Values estimated by a neural network for known or invented materials (not simulated directly):

[ML-r2SCAN+rVV10] ordered In₆.₅Ga₁.₅Sb₁₁ (P3m1): unscreened plasma frequency = 0.83 eV